SbS2Cl (C2/c, no. 15), at 300 K
functional: ML-r²SCAN
phonon thermal diffusivity Dph: 0.9 mm²/s